tetragonal TaAs(101) deposited on α-MoGe$_2$(001)
functional: ML-r2SCAN+rVV10
remark: this method failed a lab check
work per unit area to separate the interface into two free surfaces: 3.05 J m⁻²

tetragonal YSi$_2$(001) deposited on bcc V(100), coincidence cell 3
functional: ML-r2SCAN+rVV10
remark: this method failed a lab check
work per unit area to separate the interface into two free surfaces: 4.14 J m⁻²

HfO$_2$(010) [Pbca] deposited on trigonal Te(10$\bar{1}$0)
functional: ML-r2SCAN+rVV10
remark: this method failed a lab check
work per unit area to separate the interface into two free surfaces: 0.46 J m⁻²

F-43m BP(110) on R3m Sb2TeSe2(0001)
functional: ML-r2SCAN+rVV10
remark: this method failed a lab check
work per unit area to separate the interface into two free surfaces: 0.31 J m⁻²

cubic FeCo(110) deposited on hexagonal AlN(11$\bar{2}$0), coincidence cell 3
functional: ML-r2SCAN+rVV10
remark: this method failed a lab check
work per unit area to separate the interface into two free surfaces: 2.25 J m⁻²

rock-salt LiF(100) deposited on B2 TbMg(111)
functional: ML-r2SCAN+rVV10
remark: this method failed a lab check
work per unit area to separate the interface into two free surfaces: 0.68 J m⁻²

tetragonal Ba$_2$Nb$_5$O$_9$(001) deposited on rhombohedral RbHoSe$_2$(0001), coincidence cell 2
functional: ML-r2SCAN+rVV10
remark: this method failed a lab check
work per unit area to separate the interface into two free surfaces: 0.36 J m⁻²

hexagonal Ta$_4$AlC$_3$(0001) deposited on tetragonal NaMgAs(001)
functional: ML-r2SCAN+rVV10
remark: this method failed a lab check
work per unit area to separate the interface into two free surfaces: 0.82 J m⁻²

orthorhombic Mo$_2$C(010) deposited on rhombohedral NdAlO$_3$(10$\bar{1}$4)
functional: ML-r2SCAN+rVV10
remark: this method failed a lab check
work per unit area to separate the interface into two free surfaces: 2.29 J m⁻²

C2/c CaGa4O7(100) on F-43m SiC(110)
functional: ML-r2SCAN+rVV10
remark: this method failed a lab check
work per unit area to separate the interface into two free surfaces: 2.79 J m⁻²

tetragonal CuAu(101) deposited on wurtz-stannite Cu$_2$MgSiS$_4$(110)
functional: ML-r2SCAN+rVV10
remark: this method failed a lab check
work per unit area to separate the interface into two free surfaces: 0.89 J m⁻²

F-43m AlP(110) on Pnma Cr3C2(001)
functional: ML-r2SCAN+rVV10
remark: this method failed a lab check
work per unit area to separate the interface into two free surfaces: 2.85 J m⁻²